Surrogate-model predictions for real and hypothetical materials (not calculations)

Calculations on PZT 50/50 (110) (I4mm) [perovskite (100)] grown on SiC2N4(100) (Pn-3m) with ML-r²SCAN+rVV10 (remark: this method failed a lab check) yield a work of separation of 1.36 J/m².
Calculations on silver gallium sulfide (101) (I-42d) grown on ScPd3(100) (Pm-3m) with ML-r²SCAN+rVV10 (remark: this method failed a lab check) yield a work of separation of 2.10 J/m².
With ML-r²SCAN+rVV10, we obtain for cuprous oxide (110) (Pn-3m) grown on tantalum(V) nitride (110) (Cmcm) (remark: this method failed a lab check) a work of separation of 1.81 J/m².
With ML-r²SCAN+rVV10, we obtain for titanium aluminide (101) (P4/mmm) grown on niobium diantimonide (20-1) (C2/m) (remark: this method failed a lab check) a work of separation of 2.33 J/m².
Calculations on Pnma Ca2GeO4(010) on Fd-3m C(110), fit 2 with ML-r²SCAN+rVV10 (remark: this method failed a lab check) yield a work of separation of 1.24 J/m².
With ML-r²SCAN+rVV10, we obtain for Pm-3m NbRh3(100) on P4/mmm TiAl(001) (remark: this method failed a lab check) a work of separation of 6.18 J/m².
Calculations on bismuth dioxide (001) (C2/c) grown on yttrium iodide (0001) (R-3) with ML-r²SCAN+rVV10 (remark: this method failed a lab check) yield a work of separation of 0.26 J/m².
With ML-r²SCAN+rVV10, we obtain for Fm-3m LiF(100) on Im-3m V(110) (remark: this method failed a lab check) a work of separation of 0.77 J/m².
With ML-r²SCAN+rVV10, we obtain for PdCoO2(01-15) (R-3m) grown on indium oxide (100) (Ia-3) (remark: this method failed a lab check) a work of separation of 2.03 J/m².
Calculations on I4/mcm BaTe2(101) on I41/a CaWO4(001) with ML-r²SCAN+rVV10 (remark: this method failed a lab check) yield a work of separation of 0.55 J/m².
Calculations on gallium nitride (11-20) (P63mc) grown on HZO(001) (P-1) [baddeleyite (001)] with ML-r²SCAN+rVV10 (remark: this method failed a lab check) yield a work of separation of 2.88 J/m².
With ML-r²SCAN+rVV10, we obtain for Zr2Ni(101) (I4/mcm) grown on aluminum antimonide (110) (F-43m) (remark: this method failed a lab check) a work of separation of 2.35 J/m².